Estimated by a model fitted to DFT

{"formula": "4H-SiC", "case": "vacancy of Si next to interstitial K", "xc": "ML-HSE06", "remark": "shallow levels aren't counted", "transition level for -2/-3 relative to the VBM [eV]": 2.58}
{"formula": "SnO2", "case": "mobile interstitial W in charge state +2, rutile", "xc": "ML-HSE06", "long-range migration barrier [eV]": 1.68}